# Surrogate-model predictions for possibly hypothetical materials (not simulated directly)

[ML-r²SCAN+rVV10] trigonal SeTa [P-3m1, No. 164]: predicted E_gap = 0.00 eV
[ML-DFT-r2SCAN] Hf4Ta3Ti8Pd9 [Fmmm]: predicted E_gap = 0.00 eV
[ML-DFT-r2SCAN] trigonal GaMn2Ni3 [P-3m1, No. 164]: predicted E_gap = 0.00 eV
[ML-r²SCAN+U] monoclinic KNi2O6V [C2/c, No. 15]: predicted E_gap = 1.00 eV
[ML-DFT-r2SCAN] monoclinic BaRhSb [P2_1/c, No. 14]: predicted E_gap = 0.00 eV
[ML-DFT-r2SCAN] orthorhombic Al2La8Zn [Immm, No. 71]: predicted E_gap = 0.00 eV
[ML-DFT-r2SCAN] orthorhombic CuIn4MgMo2N5 [Cmc2_1, No. 36]: predicted E_gap = 0.00 eV
[ML-DFT-r2SCAN] monoclinic IrMg13 [C2/m, No. 12]: predicted E_gap = 0.00 eV